Surrogate-model predictions

crystal & space group & case & method & remark & result \\
\hline
HfO2 & Pca21 & Hf on O's site next to W on Hf's site & ML-HSE06 hybrid DFT & shallow levels aren't counted & (5-/6-) defect level above the top of the valence band 5.9 eV \\
diamond (C) & - & V$_{C}$-Mn$_{i}$ associate & ML-HSE06 hybrid DFT & - & binding energy of the complex (energy cost of separating the pair) for V$_{C}^{1-}$ + Mn$_{i}^{1+}$ -> (V$_{C}$–Mn$_{i}$)$^{0}$ 7.51 eV \\
zincblende AsGa & - & Si$_{As}$-N$_{i}$ associate & surrogate HSE06 hybrid DFT & - & binding energy of the complex (energy cost of separating the pair) for Si$_{As}^{1-}$ + N$_{i}^{0}$ -> (Si$_{As}$–N$_{i}$)$^{1-}$ 0.4 eV \\
monoclinic ordered Hf$_{0.5}$Zr$_{0.5}$O$_{2}$ & #7 & Na$_{Zr}$-P$_{O}$ associate, an ordered alloy & surrogate HSE06 hybrid DFT & - & binding energy of the complex (energy cost of separating the pair) for neutral defects 6.27 eV \\
cubic InP & #216 & Nb$_{In}$-O$_{i}$ associate & surrogate HSE06 hybrid DFT & - & binding energy of the complex (energy cost of separating the pair) for Nb$_{In}^{2+}$ + O$_{i}^{0}$ -> (Nb$_{In}$–O$_{i}$)$^{2+}$ 0.33 eV \\
anatase O$_{2}$Ti & #141 & Se$_{O}$-C$_{i}$ associate & estimated HSE06 hybrid DFT & shallow levels aren't counted & (6+/4+) defect level above the top of the valence band 1.5 eV \\
bixbyite In2O3 & Ia-3 & F on O's site next to Re on In's site & surrogate HSE06 hybrid DFT & shallow levels aren't counted & (2+/1+) defect level above the top of the valence band 2.45 eV \\
3C-CSi & #216 & N$_{C}$-Zn$_{Si}$ associate & ML-HSE06 hybrid DFT & - & binding energy of the complex (energy cost of separating the pair) for neutral defects 3.07 eV \\
wurtzite AlN & - & Be$_{Al}$-W$_{Al}$ associate & surrogate HSE06 hybrid DFT & shallow levels aren't counted & (1-/2-) defect level above the top of the valence band 5.41 eV \\
monoclinic ZrO2 & P21/c & In on Zr's site next to interstitial H & ML-estimated HSE06 hybrid DFT & - & binding energy of the complex (energy cost of separating the pair) for In$_{Zr}^{0}$ + H$_{i}^{1+}$ -> (In$_{Zr}$–H$_{i}$)$^{1+}$ 0.25 eV \\
β-Ga$_{2}$O$_{3}$ & - & P$_{Ga}$-Zr$_{Ga}$ associate & ML-estimated HSE06 hybrid DFT & - & binding energy of the complex (energy cost of separating the pair) for Fermi level at the host's own trapped hole's level -0.52 eV \\
rhombohedral LiO$_{3}$Ta & - & gold diffusing interstitially, charge state +1 & ML-r2SCAN meta-GGA & - & migration barrier 1.11 eV \\
cubic BN & #216 & Si$_{B}$-Mn$_{i}$ associate & ML-estimated HSE06 hybrid DFT & shallow levels aren't counted & (2+/1+) defect level above the top of the valence band 3.07 eV \\
β-N$_{4}$Si$_{3}$ & - & Mn$_{Si}$-V$_{N}$ associate & ML-estimated HSE06 hybrid DFT & - & binding energy of the complex (energy cost of separating the pair) for E$_{F}$ at the CBM -0.21 eV \\
alpha-Al$_{2}$O$_{3}$ & #167 & F$_{O}$-Fe$_{Al}$ associate & ML-HSE06 hybrid DFT & shallow levels aren't counted & (2+/1+) defect level above the top of the valence band 0.63 eV \\
wurtzite OZn & - & zinc-vacancy-assisted migration of zinc-site lutetium, charge state -1 & ML-r2SCAN meta-GGA & - & migration barrier 1.34 eV \\
2H-S$_{2}$W & #194 & K$_{W}$-Mo$_{W}$ associate & surrogate HSE06 hybrid DFT & shallow levels aren't counted & (1+/0) defect level above the top of the valence band 0.06 eV \\
garnet Al$_{5}$O$_{12}$Y$_{3}$ & - & niobium diffusing interstitially, charge state +5 & ML-estimated r2SCAN meta-GGA & - & migration barrier 1.72 eV \\
Si-I & - & B$_{Si}$-Hf$_{Si}$ associate & ML-predicted HSE06 hybrid DFT & - & binding energy of the complex (energy cost of separating the pair) for B$_{Si}^{1-}$ + Hf$_{Si}^{0}$ -> (B$_{Si}$–Hf$_{Si}$)$^{1-}$ 0.34 eV \\
rocksalt MgO & - & Be$_{Mg}$-Cu$_{i}$ associate & estimated HSE06 hybrid DFT & shallow levels aren't counted & (3+/2+) defect level below the bottom of the conduction band 6.32 eV \\
zincblende SZn & - & C$_{S}$-I$_{S}$ associate & estimated HSE06 hybrid DFT & - & binding energy of the complex (energy cost of separating the pair) for neutral defects 2.99 eV \\
alpha-quartz SiO2 & P3221 & B on Si's site next to interstitial O & surrogate HSE06 hybrid DFT & - & binding energy of the complex (energy cost of separating the pair) for neutral defects 1.99 eV \\
diamond-cubic Ge & - & Cl$_{Ge}$-F$_{i}$ associate & surrogate HSE06 hybrid DFT & - & binding energy of the complex (energy cost of separating the pair) for neutral defects 1.7 eV \\
InGaZnO4 & P2/m & Be on Ga's site next to Zr on In's site, an ordered alloy & ML-estimated HSE06 hybrid DFT & - & binding energy of the complex (energy cost of separating the pair) for Be$_{Ga}^{1-}$ + Zr$_{In}^{1+}$ -> (Be$_{Ga}$–Zr$_{In}$)$^{0}$ 0.4 eV \\
rhombohedral perovskite AlLaO$_{3}$ & - & F$_{O}$-Cl$_{i}$ associate & ML-HSE06 hybrid DFT & shallow levels aren't counted & (3+/2+) defect level above the top of the valence band 0.2 eV \\
orthorhombic N$_{2}$OSi$_{2}$ & #36 & Al$_{Si}$-Y$_{Si}$ associate & ML-HSE06 hybrid DFT & shallow levels aren't counted & (1+/0) defect level above the top of the valence band 0.42 eV \\
α-GaN & - & Li$_{Ga}$-K$_{i}$ associate & ML-predicted HSE06 hybrid DFT & shallow levels aren't counted & (0/1-) defect level above the top of the valence band 0.67 eV \\
alpha-BeO & - & Br$_{O}$-Cr$_{i}$ associate & estimated HSE06 hybrid DFT & shallow levels aren't counted & (4+/3+) defect level below the bottom of the conduction band 8.21 eV \\
GeO2 & P42/mnm & Co migration by the interstitial mechanism, rutile, charge +2 & surrogate HSE06 hybrid DFT & - & migration barrier 0.66 eV \\
tetragonal O$_{3}$SrTi & - & nitrogen diffusing interstitially, charge state -3 & estimated r2SCAN meta-GGA & - & migration barrier 1.55 eV \\
tetragonal HfO$_{4}$Si & #141 & F$_{O}$-Ga$_{Hf}$ associate & surrogate HSE06 hybrid DFT & - & binding energy of the complex (energy cost of separating the pair) for F$_{O}^{1-}$ + Ga$_{Hf}^{1-}$ -> (F$_{O}$–Ga$_{Hf}$)$^{2-}$ 0.56 eV \\
hexagonal La2O3 & P-3m1 & Ba on La's site next to Fe on La's site & ML-HSE06 hybrid DFT & - & binding energy of the complex (energy cost of separating the pair) for E$_{F}$ at the CBM -0.13 eV \\